{"compound": "In2GaNi6Te9", "space_group": "P2/m", "method": "ML-HSE", "estimated E_gap [eV]": 0.00}
{"compound": "Zn2ScTi2TaO10", "space_group": "Pbcm, no. 57", "method": "ML-HSE", "estimated E_gap [eV]": 4.26}
{"compound": "Sr14LiTi7Cu10S38", "space_group": "R-3, no. 148", "method": "ML-HSE", "estimated E_gap [eV]": 0.00}
{"compound": "TlIn3S5", "space_group": "P21/m, no. 11", "method": "ML-HSE", "estimated E_gap [eV]": 2.35}
{"compound": "LiAcVN3", "space_group": "Cmcm, no. 63", "method": "ML-HSE", "estimated E_gap [eV]": 1.28}
{"compound": "In2GaAlP4", "space_group": "Pc, no. 7", "method": "ML-HSE", "estimated E_gap [eV]": 2.21}
{"compound": "C12H26Br2N2O2", "space_group": "P-1, no. 2", "method": "ML-HSE", "estimated E_gap [eV]": 6.17}
{"compound": "Bi2CrO6", "space_group": "P21, no. 4", "method": "ML-HSE", "estimated E_gap [eV]": 2.70}
{"compound": "BaHo2Te4", "space_group": "R-3, no. 148", "method": "ML-HSE", "remark": "4f levels left out", "estimated E_gap [eV]": 1.74}
{"compound": "CrSn4Pt2Au", "space_group": "I41/amd, no. 141", "method": "ML-HSE", "estimated E_gap [eV]": 0.00}
{"compound": "AuMnO3", "space_group": "Pm-3m, no. 221", "method": "ML-HSE", "estimated E_gap [eV]": 0.00}
{"compound": "BiTi2Te6", "space_group": "P-3m1, no. 164", "method": "ML-HSE", "estimated E_gap [eV]": 0.00}
{"compound": "NiPuF6", "space_group": "P-31m, no. 162", "method": "ML-HSE", "estimated E_gap [eV]": 3.40}
{"compound": "Th(PO4)Li", "space_group": "Cmcm, no. 63", "method": "ML-HSE", "estimated E_gap [eV]": 3.81}
{"compound": "BiCu2SbS4", "space_group": "P21/m, no. 11", "method": "ML-HSE", "estimated E_gap [eV]": 1.38}
{"compound": "Pb3O2(SO4)", "space_group": "P21/m, no. 11", "method": "ML-HSE", "estimated E_gap [eV]": 3.86}
{"compound": "LaGd2ScS6", "space_group": "R3, no. 146", "method": "ML-HSE", "estimated E_gap [eV]": 3.33}
{"compound": "HfSbF", "space_group": "P-6m2, no. 187", "method": "ML-HSE06 with spin-orbit coupling", "estimated E_gap [eV]": 0.00}
{"compound": "ordered Sn0.75Ge0.25Se", "space_group": "P2/c, no. 13", "method": "ML-HSE", "estimated E_gap [eV]": 0.29}
{"compound": "InGa3Si3N8", "space_group": "Imm2", "method": "ML-HSE", "estimated E_gap [eV]": 3.66}
{"compound": "Hf2ZrCo4Si4", "space_group": "Pm, no. 6", "method": "ML-HSE", "estimated E_gap [eV]": 0.00}
{"compound": "BaMg17Zn18Se36", "space_group": "I-42m, no. 121", "method": "ML-HSEsol", "estimated E_gap [eV]": 2.76}
{"compound": "ZnAu2F8", "space_group": "P-1, no. 2", "method": "ML-HSE06 with spin-orbit coupling", "estimated E_gap [eV]": 4.05}
{"compound": "C10H6O4", "space_group": "P21/c, no. 14", "method": "ML-HSE", "estimated E_gap [eV]": 3.10}
{"compound": "Cu2SnS4", "space_group": "I-4, no. 82", "method": "ML-HSE06+D3", "estimated E_gap [eV]": 0.00}
{"compound": "PdS2", "space_group": "Pbca, no. 61", "method": "ML-HSE", "estimated E_gap [eV]": 0.92}
{"compound": "Bi(NO3)3", "space_group": "R-3c, no. 167", "method": "ML-HSE", "estimated E_gap [eV]": 4.68}
{"compound": "Cs2KFe2Br9", "space_group": "P-3m1", "method": "ML-HSE", "estimated E_gap [eV]": 2.55}
{"compound": "Fe2CoIrGe2", "space_group": "Pm, no. 6", "method": "ML-HSE", "estimated E_gap [eV]": 0.00}
{"compound": "Cs2AgCoO4", "space_group": "P21/m, no. 11", "method": "ML-HSE", "estimated E_gap [eV]": 2.53}
{"compound": "Ca2LaMgNbVO9", "space_group": "P-1, no. 2", "method": "ML-HSE", "estimated E_gap [eV]": 2.71}
{"compound": "NaAl6Sb6Br", "space_group": "Pmn21", "method": "ML-HSE", "estimated E_gap [eV]": 1.61}